- AgAu6In3Ir2Sr3 (Cmcm, no. 63): ML-DFT (r2SCAN) formation energy per atom -0.5 eV per atom
- InS6Sb3 (R3m, no. 160): ML-hybrid DFT (HSE06) electronic contribution to the dielectric constant 11
- NaCaMg2Al3Te4Se4 (P-1), (30-2) surface: ML-DFT (r2SCAN) IP 5.6 eV
- RbW2(NO2)F14 (Pa-3): ML-hybrid DFT (HSE06) predicted energy gap 5.9 eV